# Predictions of a model fitted to DFT for possibly hypothetical materials

With ML-r2SCAN+rVV10, we obtain for the (112̄0) MgSe₂Sn surface [R3̄m, no. 166] a surface energy of 0.42 J/m².
With ML-r2SCAN+U, we obtain for the (101̄7) GeLu₄Mo₃O₁₄ surface [R3, no. 146] a surface energy of 1.29 J/m².